{"compound": "cubic yttrium fluoride YF3 (221)", "space_group": "Pm-3m, cubic", "system": "from the bulk band edges", "method": "ML-HSE06", "ionization energy [eV]": 11.25}
{"compound": "hexacelsian (BaAl2Si2O8)", "space_group": "P-3, trigonal", "system": "(0001) facet, from the bulk band edges", "method": "ML-r²SCAN", "ionization energy [eV]": 5.34}
{"compound": "Ni3Mo2O8(PtO3)", "space_group": "P-1", "system": "(010) surface, from the bulk band edges", "method": "ML-r²SCAN+U", "ionization energy [eV]": 7.01}
{"compound": "SrGe7Mg12", "space_group": "R-3", "system": "(02-21) surface, from the bulk band edges", "method": "ML-r²SCAN", "ionization energy [eV]": 3.68}